Every entry in this file is a machine-learned estimate of what the listed functional would return, not a calculated or measured result. Some random noise has been added.

The total vacancy-dopant binding energy that ML-estimated HSE06 hybrid DFT assigns to a cluster of one In and three Sb substituted next to a vacancy in α-germanium (remark: all defects neutral) is 5.68 eV.
In the case of the vacancy-dopant cluster InTe2V in α-germanium, the full dissociation energy (cost of separating the cluster into a vacancy and individual dopants, all neutral) from ML-estimated HSE06 hybrid DFT is about 5.8 eV.
The ML-estimated HSE06 hybrid DFT stepwise interstitial binding energy for interstitial Au held at a complex of one vacancy and four Zn on adjoining lattice sites in Ge (remark: all defects neutral) is 4.00 eV.
Property: interstitial trapping energy; system: one vanadium atom in an interstitial position bound to a cluster of one Be substituted next to a vacancy in germanium (remark: all defects neutral); ML-estimated HSE06 hybrid DFT value: about 3.0 eV.
For an extra Au atom between lattice sites bound to the dopant-decorated vacancy TeV in α-Ge (remark: all defects neutral), the binding energy of the added interstitial expected from ML-estimated HSE06 hybrid DFT is 4.07 eV.
In ML-estimated HSE06 hybrid DFT, the binding energy of the added interstitial associated with diamond-cubic Ge containing the F_i defect attached to a dopant-vacancy complex of composition CV (remark: all defects neutral) is 2.1 eV.
For a single Mn interstitial held at a cluster of three Te substituted next to a vacancy in Si, the neutral-interstitial binding energy expected from ML-estimated HSE06 hybrid DFT is about 1.2 eV.
If ML-estimated HSE06 hybrid DFT is used for Bi on Ge's site next to interstitial Cl in diamond-cubic Ge (Fd-3m), the resulting complex binding energy for neutral pair from neutral constituents (positive = bound) is 0.10 eV.
For one Cl atom in an interstitial position held at a vacant site bordered by two In in substitutional positions in diamond-cubic germanium (remark: all defects neutral), the interstitial trapping energy expected from ML-estimated HSE06 hybrid DFT is 2.7 eV.
Density functional theory with ML-estimated HSE06 hybrid DFT puts the interstitial trapping energy (energy before capture minus energy after, neutral charge states throughout) for the S interstitial attached to a vacancy decorated with three As on adjacent substitutional sites in Ge at 1.47 eV.
Evaluating the neutral-interstitial binding energy for α-Ge containing interstitial Pt attached to a monovacancy with two P substituted in its first shell with ML-estimated HSE06 hybrid DFT gives 4.0 eV.
Estimated sequential binding energy (energy with which the preformed neutral cluster holds one further neutral interstitial) for one Ag atom in an interstitial position attached to a vacant site bordered by one N in substitutional positions in diamond cubic Si (Fd-3m) (ML-estimated HSE06 hybrid DFT): 4.2 eV.
